Machine-learning estimates, not calculations

## rutile titania (P42/mnm), substitutional Re on the Ti site paired with substitutional As on the Ti site (Re_{Ti}–As_{Ti})
ML-predicted hybrid DFT (HSE06) results
remark: shallow levels aren't counted
(+3/+2) level's depth below the conduction band minimum: 0.93 eV

## wurtzite GaN (P63mc), Ca on Ga's site next to interstitial N
surrogate hybrid DFT (HSE06) results
remark: shallow levels aren't counted
donor ionization energy (+1/0): 2.24 eV

## cubic yttria (Ia-3), substitutional K on the Y site paired with substitutional C on the Y site (K_{Y}–C_{Y})
surrogate hybrid DFT (HSE06) results
remark: shallow levels aren't counted
(-3/-5) level's depth below the conduction band minimum: 0.41 eV

## bixbyite indium(III) oxide, Cu interstitial paired with substitutional Mo on the In site (Cu_{i}–Mo_{In})
ML-estimated hybrid DFT (HSE06) results
remark: shallow levels aren't counted
(+5/+4) level's depth below the conduction band minimum: 2.12 eV

## wurtzite zinc(II) oxide (P63mc), substitutional Ti on the Zn site paired with substitutional Nb on the Zn site (Ti_{Zn}–Nb_{Zn})
ML-predicted hybrid DFT (HSE06) results
remark: shallow levels aren't counted
(+4/+3) level's depth below the conduction band minimum: 1.34 eV

## tetragonal SrTiO3 (I4/mcm), Cu on Sr's site next to interstitial N
estimated hybrid DFT (HSE06) results
remark: shallow levels aren't counted
(0/-1) level's depth below the conduction band minimum: 1.4 eV

## InGaZnO4 (P2/m), K on Zn's site next to N on O's site, an ordered alloy
ML-predicted hybrid DFT (HSE06) results
remark: shallow levels aren't counted
(+4/+3) level's depth below the conduction band minimum: 2.08 eV

## 4H-SiC (P63mc), Ag on Si's site next to Sc on Si's site
ML-predicted hybrid DFT (HSE06) results
remark: shallow levels aren't counted
(-3/-4) level's depth below the conduction band minimum: 0.22 eV

## CuAu-type In0.5Ga0.5As, Ga monovacancy paired with substitutional K on the In site (V_{Ga}–K_{In}), an ordered alloy
ML-estimated hybrid DFT (HSE06) results
remark: shallow levels aren't counted
(0/-1) level's depth below the conduction band minimum: 0.5 eV

## alpha-aluminum oxide (R-3c), substitutional Zn on the Al site paired with substitutional P on the Al site (Zn_{Al}–P_{Al})
estimated hybrid DFT (HSE06) results
remark: shallow levels aren't counted
(-1/-3) level's depth below the conduction band minimum: 1.67 eV

## zinc-blende gallium(III) arsenide, substitutional Sr on the Ga site paired with substitutional Mo on the Ga site (Sr_{Ga}–Mo_{Ga})
estimated hybrid DFT (HSE06) results
remark: shallow levels aren't counted
donor ionization energy (+1/0): 0.86 eV

## monoclinic hafnia, substitutional Si on the O site paired with substitutional Ba on the Hf site (Si_{O}–Ba_{Hf})
ML-predicted hybrid DFT (HSE06) results
remark: shallow levels aren't counted
(-3/-4) level's depth below the conduction band minimum: 1.36 eV

## c-silicon, Fe interstitial paired with a substitutional As dopant (Fe_{i}–As_{Si})
ML-predicted hybrid DFT (HSE06) results
remark: shallow levels aren't counted
(+2/+1) level's depth below the conduction band minimum: 0.85 eV

## alpha-quartz silicon dioxide (P3221), N interstitial paired with a Si monovacancy (N_{i}–V_{Si})
ML-estimated hybrid DFT (HSE06) results
remark: shallow levels aren't counted
(+2/+1) level's depth below the conduction band minimum: 6.88 eV

## B1 magnesia, Li interstitial paired with substitutional Nb on the Mg site (Li_{i}–Nb_{Mg})
ML-hybrid DFT (HSE06) results
remark: shallow levels aren't counted
(+4/+3) level's depth below the conduction band minimum: 4.41 eV

## 2H-molybdenum disulphide (P63/mmc), substitutional Na on the Mo site paired with substitutional C on the S site (Na_{Mo}–C_{S})
ML-estimated hybrid DFT (HSE06) results
remark: shallow levels aren't counted
(0/-1) level's depth below the conduction band minimum: 0.92 eV

## wurtzite aluminum nitride (P63mc), substitutional Re on the Al site paired with substitutional Ge on the Al site (Re_{Al}–Ge_{Al})
ML-predicted hybrid DFT (HSE06) results
remark: shallow levels aren't counted
(0/-1) level's depth below the conduction band minimum: 0.87 eV

## zinc-blende indium(III) phosphide, substitutional Ti on the In site paired with substitutional Si on the In site (Ti_{In}–Si_{In})
estimated hybrid DFT (HSE06) results
remark: shallow levels aren't counted
(+2/+1) level's depth below the conduction band minimum: 0.6 eV

## monoclinic zirconium dioxide (P21/c), substitutional Re on the Zr site paired with substitutional Li on the Zr site (Re_{Zr}–Li_{Zr})
estimated hybrid DFT (HSE06) results
remark: shallow levels aren't counted
(-2/-3) level's depth below the conduction band minimum: 0.88 eV

## A-type lanthana, substitutional W on the La site paired with substitutional Ti on the La site (W_{La}–Ti_{La})
ML-estimated hybrid DFT (HSE06) results
remark: shallow levels aren't counted
(+3/+2) level's depth below the conduction band minimum: 2.43 eV

## cassiterite (stannic oxide), H interstitial paired with substitutional N on the O site (H_{i}–N_{O})
ML-hybrid DFT (HSE06) results
remark: shallow levels aren't counted
(+5/+1) level's depth below the conduction band minimum: 2.39 eV

## hafnium orthosilicate (HfSiO4) (I41/amd), Cu interstitial paired with substitutional Be on the Si site (Cu_{i}–Be_{Si})
surrogate hybrid DFT (HSE06) results
remark: shallow levels aren't counted
(-1/-3) level's depth below the conduction band minimum: 0.42 eV

## diamond-cubic Ge (Fd-3m), interstitial Cr next to interstitial Ni
estimated hybrid DFT (HSE06) results
remark: shallow levels aren't counted
(+2/+1) level's depth below the conduction band minimum: 0.75 eV

## rhombohedral LaAlO3 (R-3c), In on La's site next to Ta on La's site
surrogate hybrid DFT (HSE06) results
remark: shallow levels aren't counted
(-1/-2) level's depth below the conduction band minimum: 0.16 eV